Estimated by a model fitted to DFT

{"compound": "TaNi3(100)/AuSn4(001)", "method": "ML-estimated r2SCAN+rVV10", "work per unit area to separate the interface into two free surfaces [J/m^2]": 2.58}
{"compound": "MnPt(110)/ZrN(100)", "method": "ML-estimated r2SCAN+rVV10", "work per unit area to separate the interface into two free surfaces [J/m^2]": 2.34}
{"compound": "ZrB2(0001)/Gd2BiO2(001)", "method": "ML-estimated r2SCAN+rVV10", "work per unit area to separate the interface into two free surfaces [J/m^2]": 3.18}
{"compound": "ZnTiO3(0001)–Sc(0001) interface", "method": "ML-estimated r2SCAN+rVV10", "remark": "this method failed a lab check: a work of adhesion's change between two substrates", "reversible work per unit area to separate the interface into two free surfaces [J/m^2]": 3.6}
{"compound": "Ti8C5(01-15)/WP2(010)", "method": "ML-estimated r2SCAN+rVV10", "work per unit area to separate the interface into two free surfaces [J/m^2]": 2.95}
{"compound": "HfB12(110)/CsBr(110)", "method": "ML-estimated r2SCAN+rVV10", "remark": "this method failed a lab check: work of separation", "work per unit area to separate the interface into two free surfaces [J/m^2]": 0.82}
{"compound": "V-ended V2AlC(0001)–K(110) interface", "method": "ML-estimated r2SCAN+rVV10", "remark": "this method has passed no lab check, and failed one on pairs that react", "reversible work per unit area to separate the interface into two free surfaces [J/m^2]": 1.04}
{"compound": "Pm-3m YPd3(111) on Pnnm OsP2(010)", "method": "ML-estimated r2SCAN+rVV10", "remark": "this method failed a lab check: work of separation", "work per unit area to separate the interface into two free surfaces [J/m^2]": 3.17}
{"compound": "Cu(111)/MgAl2C2(0001)", "method": "ML-estimated r2SCAN+rVV10", "remark": "this method failed a lab check: work of separation", "work per unit area to separate the interface into two free surfaces [J/m^2]": 2.03}
{"compound": "Ru(0001)/La2O2Te(101)", "method": "ML-estimated r2SCAN+rVV10", "remark": "this method failed a lab check: work of separation", "work per unit area to separate the interface into two free surfaces [J/m^2]": 0.92}
{"compound": "MgIn2S4(100)/BaHI(001)", "method": "ML-estimated r2SCAN+rVV10", "work per unit area to separate the interface into two free surfaces [J/m^2]": 0.23}
{"compound": "Cu3NbSe4(110)/LaLuO3(100)", "method": "ML-estimated r2SCAN+rVV10", "work per unit area to separate the interface into two free surfaces [J/m^2]": 0.99}
{"compound": "V6Si5(010)/FeNi(001)", "method": "ML-estimated r2SCAN+rVV10", "work per unit area to separate the interface into two free surfaces [J/m^2]": 4.75}
{"compound": "IrO2(100)/AuZn(100)", "method": "ML-estimated r2SCAN+rVV10", "work per unit area to separate the interface into two free surfaces [J/m^2]": 3.03}
{"compound": "ZnGeP2(100)/KPrO2(10-14)", "method": "ML-estimated r2SCAN+rVV10", "work per unit area to separate the interface into two free surfaces [J/m^2]": 0.77}
{"compound": "Pm-3m PdCu3(100) on P-3m1 SrMg2N2(10-11)", "method": "ML-estimated r2SCAN+rVV10", "remark": "this method failed a lab check: work of separation", "work per unit area to separate the interface into two free surfaces [J/m^2]": 1.48}
{"compound": "I4/mmm NbGa3(001) on Pnnm Zr2Se(100)", "method": "ML-estimated r2SCAN+rVV10", "work per unit area to separate the interface into two free surfaces [J/m^2]": 2.25}
{"compound": "β-Co(111)/CuAl2(211)", "method": "ML-estimated r2SCAN+rVV10", "work per unit area to separate the interface into two free surfaces [J/m^2]": 3.57}
{"compound": "Ti3B4(001)/Mo3Te4(11-20)", "method": "ML-estimated r2SCAN+rVV10", "work per unit area to separate the interface into two free surfaces [J/m^2]": 2.04}
{"compound": "Ti5Si3(10-10)/NiB(010)", "method": "ML-estimated r2SCAN+rVV10", "work per unit area to separate the interface into two free surfaces [J/m^2]": 4.04}
{"compound": "Pm-3m Ti3InN(111) on Fm-3m Pd(110)", "method": "ML-estimated r2SCAN+rVV10", "work per unit area to separate the interface into two free surfaces [J/m^2]": 4.63}
{"compound": "PdTe(0001)/DyCl3(001)", "method": "ML-estimated r2SCAN+rVV10", "remark": "this method failed a lab check: work of separation", "work per unit area to separate the interface into two free surfaces [J/m^2]": 0.39}
{"compound": "Fm-3m Ag(100) on I4/mmm WSi2(101)", "method": "ML-estimated r2SCAN+rVV10", "work per unit area to separate the interface into two free surfaces [J/m^2]": 2.27}
{"compound": "Cmcm Pd3Te2(110) on Fm-3m Al(100)", "method": "ML-estimated r2SCAN+rVV10", "work per unit area to separate the interface into two free surfaces [J/m^2]": 2.74}